Calculated results with some random noise added

1. HfO2 (Pca21), Ta on Hf's site next to interstitial H: approximate HSE06 E_CBM - E(−2/−3) 0.76 eV